This document contains no calculations or measurements, only machine-learned estimates of what each named method would give. Some random noise has been added.

ML-DFT-r2SCAN puts the segregation energy (dopant energy at the best interface site minus that inside the semiconductor) for the Ti2AlN/silicon(110) heterointerface hosting an interstitial lithium atom (remark: an idealized interface) at -0.5 eV.
In the case of substitutional tin at an interface site in the palladium monotelluride/silicon(111) stack (remark: an idealized interface), the segregation energy (best interface site versus semiconductor bulk, negative values favour pile-up) from ML-DFT-r2SCAN is -0.63 eV.
We consider aluminum substituting for Si at the interface between MoNi3 (relaxed from COD 1522820) and silicon(110) (remark: an idealized interface), for which the ML-DFT-r2SCAN interfacial segregation energy is -1.17 eV.
[ML-DFT-r2SCAN] The dopant segregation energy for sodium at an interstitial site at an interface site in the molybdenum/silicon(111) stack (remark: an idealized interface) is -1.5 eV.
Question: For a substitutional nitrogen atom at the germanium(001) face beneath a layer of Mo3Ge (remark: an idealized interface), what is the segregation energy (final minus initial energy as the dopant leaves the semiconductor interior for the best interface site) in ML-DFT-r2SCAN? Answer: -2.4 eV.
The ML-DFT-r2SCAN prediction for the interfacial segregation energy (energy at the preferred interface site, taking the semiconductor interior as zero) of the tungsten interstitial placed at the Pt2Ge-on-silicon(111) interface (remark: an idealized interface) is -2.13 eV.
ML-DFT-r2SCAN | the Se_Si substitutional defect sitting between the Pt3In film and the silicon(110) surface (remark: an idealized interface) | dopant segregation energy (positive if the dopant prefers the semiconductor interior to every interface site) | -2.1 eV
The interfacial dopant segregation energy for the Au_i defect at the boundary between silicon(110) and a film of La2Ni3 (remark: an idealized interface), according to ML-DFT-r2SCAN, is -3.50 eV.
For the hafnium digermanide/silicon(110) interface with the tellurium-on-Si substitution (remark: an idealized interface), the segregation energy per dopant atom at the ML-DFT-r2SCAN level of theory is -2.1 eV.
We consider substitutional nitrogen located at the silicon(110)/niobium digermanide boundary (remark: an idealized interface), for which the ML-DFT-r2SCAN minimum segregation energy (interface minus semiconductor interior, at the most favourable site) is about -2.4 eV.
Based on ML-DFT-r2SCAN, the interfacial segregation energy (energy at the preferred interface site, taking the semiconductor interior as zero) for a substitutional aluminum atom at the interface of LaGa2 (relaxed from COD 8101139) on germanium(001) (remark: an idealized interface) is estimated at -1.0 eV.
